Surrogate-model predictions for known or invented materials (not first-principles results).

With ML-DFT (r2SCAN), we obtain for an amorphous SiO2/HfO2 stack with an oxide layer whose cations are 50% thulium and 50% yttrium (remark: a learned potential made the glass; this method failed a lab check; the HfO2 is largely crystalline) a change in threshold voltage of -0.318 V.